At the ML-r²SCAN+rVV10 with HSE06 band edges level, I4/mmm SnF4(001) on Fm-3m GeTe(100) shows a valence-band offset (film minus the substrate) of -5.8 eV.